Estimates for ideal, clean interfaces

compound & method & remark & result \\
\hline
Pt2Ge(11-21) [P-62m]/Pd2Si(11-21) [P-62m] & ML-predicted r2SCAN+rVV10 & - & separation work 3.19 J m-2 \\
R-3m Bi2Te3(0001) on R-3 MgTiO3(0001) & ML-predicted r2SCAN+rVV10 & - & separation work 0.35 J m-2 \\
Sr3P2O8(0001) [R-3m]/Mg4Nb2O9(0001) [P-3c1] & ML-predicted r2SCAN+rVV10 & - & separation work 2 J m-2 \\
BaAg5(11-21) [P6/mmm]/KAgO(101) [I4/mmm] & ML-predicted r2SCAN+rVV10 & this method failed a lab check: work of separation & separation work 0.97 J m-2 \\
NbAu2(10-10) [P6/mmm]/Co2FeAl(111) [Fm-3m] & ML-predicted r2SCAN+rVV10 & - & separation work 5.41 J m-2 \\
LiPb(11-20) [R-3m]/Cu(111) [Fm-3m] & ML-predicted r2SCAN+rVV10 & - & separation work 1.83 J m-2 \\
Pt(001)/Mo5Si3(101) stack & ML-predicted r2SCAN+rVV10 & this method has passed no lab check, and failed one on pairs that react & ideal work of separation (W_sep) 4.65 J m-2 \\
Ba4Sb2O(001) [I4/mmm]/C(110) [Fd-3m] & ML-predicted r2SCAN+rVV10 & - & separation work 1 J m-2 \\
P42/mnm SnO2(110) on P63mc CdSe(10-10) & ML-predicted r2SCAN+rVV10 & - & separation work 1.02 J m-2 \\
NiF2(100) [P42/mnm]/RbSmO2(0001) [R-3m] & ML-predicted r2SCAN+rVV10 & - & separation work 0.31 J m-2 \\
MoO2(101) [P42/mnm]/V6C5(0001) [P3112] & ML-predicted r2SCAN+rVV10 & - & separation work 3.33 J m-2 \\
ZrS3(001) [P21/m]/CuBSe2(103) [I-42d] & ML-predicted r2SCAN+rVV10 & - & separation work 0.34 J m-2 \\
Pm-3m Ni3Ge(111) on Im-3m Na(111) & ML-predicted r2SCAN+rVV10 & - & separation work 1.42 J m-2 \\
ZrO2(110) [Fm-3m]/ZnAl2S4(110) [Fd-3m] & ML-predicted r2SCAN+rVV10 & - & separation work 0.87 J m-2 \\
TbAs(100) [Fm-3m]/NbFeSb(110) [F-43m] & ML-predicted r2SCAN+rVV10 & this method failed a lab check: work of separation & separation work 1.78 J m-2 \\
Ru(10-10) [P63/mmc]/Sc3InN(111) [Pm-3m] & ML-predicted r2SCAN+rVV10 & - & separation work 4.78 J m-2 \\
C2/m TaAs2(20-1) on Fm-3m Li2Te(110) & ML-predicted r2SCAN+rVV10 & this method failed a lab check: work of separation & separation work 0.56 J m-2 \\
Y2C3(100) [I-43d]/NdHg(100) [Pm-3m] & ML-predicted r2SCAN+rVV10 & - & separation work 2.47 J m-2 \\
CuZn(110)/SrSnO3(001) stack & ML-predicted r2SCAN+rVV10 & this method failed a lab check: a work of adhesion's change between two substrates & ideal work of separation (W_sep) 1.31 J m-2 \\
V(110) [Im-3m]/Ag2BaS2(0001) [P-3m1] & ML-predicted r2SCAN+rVV10 & this method failed a lab check: work of separation & separation work 1.99 J m-2 \\
Fm-3m Pt(110) on I4/mmm Bi2O2Te(103) & ML-predicted r2SCAN+rVV10 & this method failed a lab check: work of separation & separation work 2.2 J m-2 \\
Na2PtO2(011) [Immm]/Cu2ZnSiS4(110) [Pmn21] & ML-predicted r2SCAN+rVV10 & - & separation work 0.52 J m-2 \\
RbF(100) [Fm-3m]/AlInN2(110) [Pmc21] [wurtzite (10-10)] & ML-predicted r2SCAN+rVV10 & - & separation work 0.84 J m-2 \\
LiTl(110) [Pm-3m]/Zr9S2(001) [I41/amd] & ML-predicted r2SCAN+rVV10 & - & separation work 2.15 J m-2 \\